# Output of a DFT surrogate for materials that may not exist

LiF (100) deposited on InN (10-10) | ML-r2SCAN+rVV10 (remark: this method failed a lab check) | work of separation W_sep 0.55 J m-2
Ar (100) deposited on InSb (100) | ML-r2SCAN+rVV10 (remark: this method failed a lab check) | work of separation W_sep 0.12 J m-2
Fm-3m PbTe(111) on R3m InSe(0001) | ML-r2SCAN+rVV10 (remark: this method failed a lab check) | work of separation W_sep 0.23 J m-2
PdF4 (010) deposited on hexagonal MoS2 (0001) | ML-r2SCAN+rVV10 (remark: this method failed a lab check) | work of separation W_sep 0.58 J m-2